Calculated results with some random noise added

[approximate HSE06] InP (space group F-43m), interstitial W diffusion, zinc-blende, charge +1, unpaired electrons: 1 (remark: The search reached its limit of time before it had tried every likely hop, so a lower path is likelier than usual; If the spin changes on the way, to 3 unpaired electrons, the barrier in r2SCAN could be as low as 0.95 eV; If the spin changes on the way, to 3 unpaired electrons, the barrier in HSE06 could be as low as 0.78 eV): hopping barrier for long-range diffusion (in all three dimensions) = 1 eV
[approximate HSE06] β-Ga2O3, Cl_O-H_i pair: +2/0 ionization level above the VBM = 4.19 eV
[approximate HSE06] bixbyite In2O3, H at an interstitial site as a nearest neighbour of N on the O sublattice: binding energy (positive if they attract) (N_O(+2) + H_i(+1) → N_O–H_i(+3)) = 0.04 eV
[approximate HSE06] sapphire (Al2O3), Hf on Al's site next to La on Al's site (remark: some electrons of Hf_Al–La_Al(-2) may be the host's own; the host may rearrange around Hf_Al–La_Al(-2)): transition level above valence band (-1/-2) = 7.81 eV
[approximate HSE06] α-quartz SiO2, Hf on the Si sublattice immediately neighbouring F at a site normally held by O (remark: the host may rearrange around F_O(0)): binding energy (positive if they attract) (between neutral defects) = 0.47 eV
[approximate HSE06] beta-Si3N4, O interstitial beside substitutional B on the Si sublattice (remark: B_Si–O_i(0) can rearrange into a lower defect; B_Si–O_i can rearrange into a lower defect): binding energy for B_Si(0) + O_i(0) → B_Si–O_i(0) = 1.4 eV
[approximate HSE06] MoS2, Zr on interstitial sites in charge state +2, bulk 2H, unpaired electrons: 2 (remark: r2SCAN's barrier changed by -0.22 eV from the smaller supercell to the larger, so it may not be converged in the cell's size; The lowest form's or the saddle's largest moves, in the smaller cell and then in HSE06, add up to over 0.8 Å, so HSE06's value is less sure): migration barrier (within the (0 0 1) plane) = 1.05 eV
[approximate HSE06] hexagonal La2O3 (space group P-3m1), substitutional Sr on the La sublattice next to Zr at a La site (remark: the host may rearrange around Sr_La–Zr_La(-1)): transition level above valence band (0/-1) = 4.48 eV